Within ML-DFT-r2SCAN, Ga and Mn on each other's sites in MnCuGa4 in Cm (charge: 0) is found to have an energy required to interchange two atoms on nearby lattice sites of 0.71 eV. Rb2LiMnH6 in P-3m1 was studied in ML-DFT-r2SCAN, where its conduction-band effective mass equals 2.50 m_e. Within ML-r2SCAN with HSE06 band edges, F vacancy in Ba5Ta3NbO14F2 in P63/m (in the growth that favours it most) (remark: further charges may be stable) is found to have a defect formation enthalpy with the Fermi energy at midgap of -1.03 eV. 29.9Ta2O5·37.7TiO2·32.5ZrO2 glass was studied in ML-DFT-r2SCAN (remark: a learned potential made the glass), where its static dielectric constant equals 22.3. the rhombohedral SrNiF6 (11-20)/cubic C (100) interface was studied in ML-r2SCAN+rVV10 with HSE06 band edges, where its VBO (SrNiF6 relative to C) equals -1.97 eV. Within ML-DFT-r2SCAN, amorphous Zn33Sn27In23Ga17 oxide (remark: a learned potential made the glass) is found to have a static dielectric constant of 14.5. hexagonal TiSe (10-10) deposited on cubic Ca3SnO (100) was studied in ML-r2SCAN+rVV10 (remark: this method failed a lab check), where its ideal work of separation (W_sep) equals 0.82 J/m^2. Within ML-r2SCAN+rVV10 with HSE06 band edges, hexagonal LaSeF (10-10) with a TaN (10-10) [P-6m2] overlayer (remark: this method failed a lab check) is found to have a Schottky barrier height for electrons of 1.52 eV. HfO6Pd2 in #164 was studied in ML-DFT-r2SCAN, where its effective mass of a hole (m*h) equals 3.3 m_e. Within ML-DFT-r2SCAN, BaGa2MnPd in #107 is found to have a Drude plasma energy ħΩ_p of 3.68 eV. The (111) surface of AgPt2Y5 in #140 was studied in ML-DFT-r2SCAN, where its surface formation energy equals 1.10 J/m^2. the orthorhombic AlInN2 (010) [wurtzite (10-10)]/rhombohedral KLaS2 (0001) interface, coincidence cell 3 was studied in ML-r2SCAN+rVV10 with HSE06 band edges, where its VBO (AlInN2 relative to KLaS2) equals -1.20 eV. Ge2Sn3Te6 in #166 was studied in ML-r2SCAN+rVV10, where its modulus of elasticity in shear equals 13.3 GPa. Within ML-DFT-r2SCAN, ZnMg2CrN4 in Pmn21 is found to have an effective mass of a hole (m*h) of 1.78 m_e. A neutral rubidium-site vacancy (V_Rb) in Ge2O6Rb2Zn in #20 (Rb-rich) was studied in ML-DFT-r2SCAN, where its defect formation enthalpy ΔHf equals 5.14 eV. Within ML-r2SCAN+rVV10, 67.4TiO2·16.3La2O3·16.3SiO2 glass (remark: a learned potential made the glass) is found to have a formation energy per atom (E_form) of -3.43 eV per atom.